crystal & symmetry & functional & vibrational free energy (200 K) [meV/atom] \\
\hline
NaDyO$_2$ (sodium dysprosium oxide) & I4$_1$/amd, #141 & ML-DFT-r2SCAN & 38 \\
Ba2Sr6La2MoO7 & P21/c & ML-r2SCAN+rVV10 & 10 \\
Sr$_2$Ni$_2$HfTi$_5$ & C2/m & ML-DFT-r2SCAN & 5 \\
FeMnVO$_6$ (iron manganese vanadium oxide) & P$\bar{3}$1c, #163 & ML-r2SCAN+U & 68 \\
LiYZnP$_2$ (lithium yttrium zinc phosphide) & P3m1, #156 & ML-r2SCAN+rVV10 & 28 \\
Sr$_2$BiZrO$_6$ (strontium bismuth zirconium oxide) & R3, #146 & ML-DFT-r2SCAN & 33 \\
LaRuTiO6 & P1 & ML-DFT-r2SCAN & 55 \\
YNaSiS$_4$ & P2$_1$, #4 & ML-r2SCAN+rVV10 & 23 \\
NbTiMgLiO$_6$ & R3, #146 & ML-DFT-r2SCAN & 65 \\
Li2MgSnTe4 & I-42m & ML-r2SCAN+rVV10 & -2 \\
Ca2Co3NiSb4 & P-1 & ML-DFT-r2SCAN & 2 \\
YAu$_3$Zn$_2$ intermetallic & Pnma, #62 & ML-DFT-r2SCAN & -19 \\
Na2SeSO5 & P21/m & ML-DFT-r2SCAN & 58 \\
HfCa$_4$SbO & I4mm, #107 & ML-r2SCAN+rVV10 & 8 \\
filled skutterudite Fe$_4$TbP$_{12}$ & - & ML-DFT-r2SCAN & 48 \\
Ca$_7$SeCl$_{12}$ & R$\bar{3}$, #148 & ML-r2SCAN+rVV10 & 5 \\
holmium(II) oxide (HoO) & Fm$\bar{3}$m, #225 & ML-DFT-r2SCAN & 29 \\
BaNiV$_2$O$_7$ (barium nickel vanadium oxide) & Pnma, #62 & ML-DFT-r2SCAN & 58 \\
Nb6Si5 & P42/mnm & ML-DFT-r2SCAN & 33 \\
CsNdTe2 & R-3m & ML-r2SCAN+rVV10 & -30 \\
Fe(SeO4)F & C2/c & ML-r2SCAN+U & 60 \\
Co$_{21}$Ir$_3$C$_{16}$ (cobalt iridium carbide) & I4/mmm, #139 & ML-DFT-r2SCAN & 59 \\
Au4Al & P213 & ML-DFT-r2SCAN & -23 \\
lanthanum orthovanadate (LaVO$_4$) & P2/c, #13 & ML-DFT-r2SCAN & 57 \\
AuScS$_2$ (gold scandium sulfide) & R$\bar{3}$m, #166 & ML-DFT-r2SCAN & 11 \\
Ba$_6$Al$_4$Ga$_2$P$_9$Ru$_3$ & I4mm, #107 & ML-DFT-r2SCAN & 14 \\
Mg$_5$P$_3$O$_{12}$F & P6$_3$/m, #176 & ML-DFT-r2SCAN & 85 \\
SrSbTaO5 & C2/c & ML-DFT-r2SCAN & 44 \\
KMnI$_3$ (potassium manganese iodide) & P6$_3$/mmc, #194 & ML-r2SCAN+U+rVV10 & -35 \\
VBaLaSr$_2$O$_7$ & Cm, #8 & ML-r2SCAN+U & 35 \\
Hf$_9$AlSi$_4$ (hafnium aluminum silicide) & Fmmm, #69 & ML-DFT-r2SCAN & 12 \\
Tl3CuSiS7 & P63 & ML-DFT-r2SCAN & 3 \\